Estimates for ideal, clean interfaces

At the ML-estimated r2SCAN+rVV10 level, cubic zinc sulfide (110) grown on Na2PtO2 (011) shows a work of separation of 0.45 J/m².
At the ML-estimated r2SCAN+rVV10 level, palladium diarsenide (110) grown on barium zirconate (110) (remark: this method failed a lab check: work of separation) shows a work of separation of 1.2 J/m².
At the ML-estimated r2SCAN+rVV10 level, Zr3Al3C5 (0001) grown on dimolybdenum nitride (001) shows a work of separation of 3 J/m².
At the ML-estimated r2SCAN+rVV10 level, V-terminated trivanadium silicide (111) (A15 type) with an aluminum (001) overlayer (remark: this method has passed no lab check, and failed one on pairs that react) shows a work of separation of 3.59 J/m².